Sc4IrY in No. 51, (001) face; ML-r2SCAN; electron work function: 3.02 eV